| Compound | Space group | Theory | Hole effective mass [m₀] |
|---|---|---|---|
| triclinic W3HfK2O12 | P1, No. 1 | ML-DFT (r2SCAN) | 4.6 |
| triclinic C16H14F3N3O | P-1, No. 2 | ML-r²SCAN+rVV10 | 11.6 |
| rhombohedral SrBi2PbO6 | R3, No. 146 | ML-DFT (r2SCAN) | 5.2 |
| C8H7IO | Cc | ML-r²SCAN+rVV10 | 5.7 |